Within ML-r²SCAN, tetragonal SrSb2BS4 (space group I-42m, no. 121) is found to have a real relative permittivity (n² − k²) at 633 nm of 1.9.
cubic MgRhIrAl (space group F-43m, no. 216) was studied in ML-r²SCAN, where its real relative permittivity (n² − k²) at 633 nm equals -1.9.